{"formula": "(La,Sc)Ox-inserted amorphous SiO2/HfO2 (inserted cations: 75% La, 25% Sc)", "xc": "ML-r2SCAN meta-GGA", "remark": "a learned potential made the glass; this method failed a lab check; the HfO2 is largely crystalline", "ΔVT [V]": -0.540}
{"formula": "(Ba,Ho)Ox-inserted amorphous SiO2/HfO2 (inserted cations: 50% Ba, 50% Ho)", "xc": "ML-r2SCAN meta-GGA", "remark": "a learned potential made the glass; this method failed a lab check; the HfO2 is largely crystalline", "ΔVT [V]": -0.921}
{"formula": "(Mo,V)Ox-inserted amorphous SiO2/HfO2 (inserted cations: 50% Mo, 50% V)", "xc": "ML-r2SCAN meta-GGA", "remark": "a learned potential made the glass; this method failed a lab check; the HfO2 is largely crystalline", "ΔVT [V]": -0.246}
{"formula": "(Sc,Tc)Ox-inserted amorphous SiO2/HfO2 (inserted cations: 75% Sc, 25% Tc)", "xc": "ML-r2SCAN meta-GGA", "remark": "a learned potential made the glass; this method failed a lab check; the HfO2 is largely crystalline", "ΔVT [V]": -0.215}
{"formula": "amorphous SiO2/HfO2 with an oxide layer of Tm", "xc": "ML-r2SCAN meta-GGA", "remark": "a learned potential made the glass; this method failed a lab check; the HfO2 is largely crystalline", "ΔVT [V]": -0.244}
{"formula": "(Dy,U)Ox-inserted amorphous SiO2/HfO2 (inserted cations: 50% Dy, 50% U)", "xc": "ML-r2SCAN meta-GGA", "remark": "a learned potential made the glass; this method failed a lab check; the HfO2 is largely crystalline", "ΔVT [V]": -0.189}
{"formula": "amorphous SiO2/HfO2 stack with an oxide layer whose cations are 50% aluminum and 50% zirconium at a combined areal density of 3.6×10¹⁴ cm⁻²", "xc": "ML-r2SCAN meta-GGA", "remark": "a learned potential made the glass; this method failed a lab check; the HfO2 is largely crystalline", "ΔVT [V]": 0.038}
{"formula": "(W,Zr)Ox-inserted amorphous SiO2/HfO2 (inserted cations: 75% W, 25% Zr)", "xc": "ML-r2SCAN meta-GGA", "remark": "a learned potential made the glass; this method failed a lab check; the HfO2 is largely crystalline", "ΔVT [V]": -0.177}
{"formula": "(Lu,Nd)Ox-inserted amorphous SiO2/HfO2 (inserted cations: 75% Lu, 25% Nd)", "xc": "ML-r2SCAN meta-GGA", "remark": "a learned potential made the glass; this method failed a lab check; the HfO2 is largely crystalline", "ΔVT [V]": -0.326}
{"formula": "a-SiO2/BiO_x/a-HfO2", "xc": "ML-r2SCAN meta-GGA", "remark": "a learned potential made the glass; this method failed a lab check; the HfO2 is largely crystalline", "ΔVT [V]": -0.719}
{"formula": "a-SiO2/a-HfO2 (Sc oxide layer, 3.6×10¹⁴ cations cm⁻²)", "xc": "ML-r2SCAN meta-GGA", "remark": "a learned potential made the glass; this method failed a lab check; the HfO2 is largely crystalline", "ΔVT [V]": -0.118}
{"formula": "(La,Ta)Ox-inserted amorphous SiO2/HfO2 (inserted cations: 50% La, 50% Ta)", "xc": "ML-r2SCAN meta-GGA", "remark": "a learned potential made the glass; this method failed a lab check; the HfO2 is largely crystalline", "ΔVT [V]": -0.363}
{"formula": "(La,Zr)Ox-inserted amorphous SiO2/HfO2 (inserted cations: 50% La, 50% Zr)", "xc": "ML-r2SCAN meta-GGA", "remark": "a learned potential made the glass; this method failed a lab check; the HfO2 is largely crystalline", "ΔVT [V]": -0.400}
{"formula": "a-SiO2/a-HfO2 (Nb oxide layer, 10.9×10¹⁴ cations cm⁻²)", "xc": "ML-r2SCAN meta-GGA", "remark": "a learned potential made the glass; this method failed a lab check; the HfO2 is largely crystalline", "ΔVT [V]": -0.238}
{"formula": "(Sc,Sn)Ox-inserted amorphous SiO2/HfO2 (inserted cations: 75% Sc, 25% Sn)", "xc": "ML-r2SCAN meta-GGA", "remark": "a learned potential made the glass; this method failed a lab check; the HfO2 is largely crystalline", "ΔVT [V]": -0.148}
{"formula": "(Ag,Zr)Ox-inserted amorphous SiO2/HfO2 (inserted cations: 75% Ag, 25% Zr)", "xc": "ML-r2SCAN meta-GGA", "remark": "a learned potential made the glass; this method failed a lab check; the HfO2 is largely crystalline", "ΔVT [V]": -0.843}